Machine-learning estimates for real and hypothetical materials:

With an ML model of a dielectric-dependent hybrid+SOC, we obtain for the Y0.5La0.5ScO3–KNb0.5Ta0.5O3 heterointerface (substrate: LSAT(001)) (remark: this method failed a lab check) a hole barrier from the first layer into the second of 0.19 eV.

Calculations on the K0.5Ag0.5Ta0.5Nb0.5O3–YScO3 heterointerface (substrate: K0.5Na0.5TaO3(001)) with an ML model of a dielectric-dependent hybrid+SOC (remark: this method failed a lab check) yield a hole barrier from the first layer into the second of 0.37 eV.

Calculations on the β-Al0.25In0.5Ga1.25O3–β-AlGa0.5In0.5O3 heterointerface (substrate: β-Al1.25Ga0.75O3(010)) with an ML model of a dielectric-dependent hybrid+SOC (remark: this method failed a lab check) yield a hole barrier from the first layer into the second of 0.20 eV.

With an ML model of a dielectric-dependent hybrid+SOC, we obtain for LaScO3/PbSnO3 on LaScO3(001) (remark: this method failed a lab check) a hole barrier from the first layer into the second of -0.59 eV.

Calculations on the AgNbO3–Ba0.5Sr0.5Hf0.75Ti0.25O3 heterointerface (substrate: SrTiO3(001)) with an ML model of a dielectric-dependent hybrid+SOC (remark: this method failed a lab check) yield a hole barrier from the first layer into the second of 1.10 eV.

With an ML model of a dielectric-dependent hybrid+SOC, we obtain for the β-Al0.5In0.25Ga1.25O3–β-In0.5Al1.5O3 heterointerface (substrate: β-AlGaO3(010)) (remark: this method failed a lab check) a hole barrier from the first layer into the second of 0.36 eV.

With an ML model of a dielectric-dependent hybrid+SOC, we obtain for the β-Ga2O3–β-AlGaO3 heterointerface (substrate: β-Al1.25Ga0.75O3(010)) (remark: this method failed a lab check) a hole barrier from the first layer into the second of 0.02 eV.

Calculations on the LaAlO3–YSc0.25Al0.75O3 heterointerface (substrate: PbHfO3(001)) with an ML model of a dielectric-dependent hybrid+SOC (remark: this method failed a lab check) yield a hole barrier from the first layer into the second of 0.23 eV.

With an ML model of a dielectric-dependent hybrid+SOC, we obtain for the YLuO3–SrSnO3 heterointerface (substrate: SrTiO3(001)) (remark: this method failed a lab check) a hole barrier from the first layer into the second of 1.33 eV.

With an ML model of a dielectric-dependent hybrid+SOC, we obtain for the PbHfO3–SrTiO3 heterointerface (substrate: SrTiO3(001)) (remark: this method failed a lab check) a hole barrier from the first layer into the second of 0.65 eV.

With an ML model of a dielectric-dependent hybrid+SOC, we obtain for the β-Al0.75In0.5Ga0.75O3–β-Al1.25In0.5Ga0.25O3 heterointerface (substrate: β-In0.5Ga1.5O3(001)) (remark: this method failed a lab check) a hole barrier from the first layer into the second of 0.21 eV.

Calculations on the Ba0.5Pb0.5Hf0.25Ti0.75O3–BaSnO3 heterointerface (substrate: BiSc0.75In0.25O3(001)) with an ML model of a dielectric-dependent hybrid+SOC (remark: this method failed a lab check) yield a hole barrier from the first layer into the second of 1.18 eV.

Calculations on the SrSnO3–Sr0.5Ca0.5Zr0.5Ti0.5O3 heterointerface (substrate: Sr0.5Pb0.5HfO3(001)) with an ML model of a dielectric-dependent hybrid+SOC (remark: this method failed a lab check) yield a hole barrier from the first layer into the second of -0.44 eV.

With an ML model of a dielectric-dependent hybrid+SOC, we obtain for the NaSbO3–BaTi0.5Zr0.5O3 heterointerface (substrate: Ca0.5Pb0.5TiO3(001)) (remark: this method failed a lab check) a hole barrier from the first layer into the second of -0.78 eV.

Calculations on the PbZrO3–BaTi0.25Hf0.75O3 heterointerface (substrate: Ba0.5Sr0.5Hf0.25Sn0.75O3(001)) with an ML model of a dielectric-dependent hybrid+SOC (remark: this method failed a lab check) yield a hole barrier from the first layer into the second of 1.00 eV.

With an ML model of a dielectric-dependent hybrid+SOC, we obtain for the β-Al0.25In0.5Ga1.25O3–β-Ga0.75Al1.25O3 heterointerface (substrate: β-Ga2O3(−201)) (remark: this method failed a lab check) a hole barrier from the first layer into the second of 0.64 eV.

With an ML model of a dielectric-dependent hybrid+SOC, we obtain for Ba0.5Pb0.5TiO3/CaSnO3 on BaSn0.75Ge0.25O3(001) (remark: this method failed a lab check) a hole barrier from the first layer into the second of 1.47 eV.

With an ML model of a dielectric-dependent hybrid+SOC, we obtain for the BiLuO3–CaHf0.25Zr0.75O3 heterointerface (substrate: Ba0.5Pb0.5SnO3(001)) (remark: this method failed a lab check) a hole barrier from the first layer into the second of 1.25 eV.

With an ML model of a dielectric-dependent hybrid+SOC, we obtain for the YAlO3–NaSbO3 heterointerface (substrate: NaTa0.5Sb0.5O3(001)) (remark: this method failed a lab check) a hole barrier from the first layer into the second of 0.69 eV.

Calculations on the SrHf0.75Zr0.25O3–KTaO3 heterointerface (substrate: Ba0.5Pb0.5TiO3(001)) with an ML model of a dielectric-dependent hybrid+SOC (remark: this method failed a lab check) yield a hole barrier from the first layer into the second of -0.18 eV.

With an ML model of a dielectric-dependent hybrid+SOC, we obtain for the SrSnO3–BaSn0.5Hf0.5O3 heterointerface (substrate: SrHf0.75Ti0.25O3(001)) (remark: this method failed a lab check) a hole barrier from the first layer into the second of -0.12 eV.

Calculations on La0.5Bi0.5Ga0.5In0.5O3/SrHf0.5Ge0.5O3 on Ba0.5Ca0.5Zr0.5Hf0.5O3(001) with an ML model of a dielectric-dependent hybrid+SOC (remark: this method failed a lab check) yield a hole barrier from the first layer into the second of 0.90 eV.

With an ML model of a dielectric-dependent hybrid+SOC, we obtain for Y0.5Bi0.5Sc0.5In0.5O3/NaTaO3 on KNbO3(001) (remark: this method failed a lab check) a hole barrier from the first layer into the second of 0.88 eV.

Calculations on β-Al0.25In0.5Ga1.25O3/β-Al0.5In0.5GaO3 on β-Al1.5In0.5O3(001) with an ML model of a dielectric-dependent hybrid+SOC (remark: this method failed a lab check) yield a hole barrier from the first layer into the second of -0.05 eV.

Calculations on the KSb0.25Ta0.75O3–La0.5Y0.5Al0.25Lu0.75O3 heterointerface (substrate: GdScO3(001)) with an ML model of a dielectric-dependent hybrid+SOC (remark: this method failed a lab check) yield a hole barrier from the first layer into the second of -0.84 eV.

Calculations on the β-Ga1.75Al0.25O3–β-Ga2O3 heterointerface (substrate: β-Al1.5In0.5O3(001)) with an ML model of a dielectric-dependent hybrid+SOC (remark: this method failed a lab check) yield a hole barrier from the first layer into the second of 0.00 eV.

With an ML model of a dielectric-dependent hybrid+SOC, we obtain for the PbTiO3–CaZrO3 heterointerface (substrate: KNbO3(001)) (remark: this method failed a lab check) a hole barrier from the first layer into the second of 1.52 eV.

Calculations on the BaTiO3–Pb0.5Ba0.5SnO3 heterointerface (substrate: BaSnO3(001)) with an ML model of a dielectric-dependent hybrid+SOC (remark: this method failed a lab check) yield a hole barrier from the first layer into the second of 0.40 eV.

With an ML model of a dielectric-dependent hybrid+SOC, we obtain for the β-Ga0.75Al1.25O3–β-Al0.5In0.25Ga1.25O3 heterointerface (substrate: β-Ga2O3(−201)) (remark: this method failed a lab check) a hole barrier from the first layer into the second of -0.42 eV.

Calculations on the SrSn0.5Zr0.5O3–LaScO3 heterointerface (substrate: La0.5Bi0.5ScO3(001)) with an ML model of a dielectric-dependent hybrid+SOC (remark: this method failed a lab check) yield a hole barrier from the first layer into the second of -0.69 eV.

With an ML model of a dielectric-dependent hybrid+SOC, we obtain for the KNb0.75Ta0.25O3–La0.5Y0.5Al0.25Sc0.75O3 heterointerface (substrate: LaGaO3(001)) (remark: this method failed a lab check) a hole barrier from the first layer into the second of -0.07 eV.

Calculations on the PbHfO3–BaSnO3 heterointerface (substrate: PbHfO3(001)) with an ML model of a dielectric-dependent hybrid+SOC (remark: this method failed a lab check) yield a hole barrier from the first layer into the second of 1.29 eV.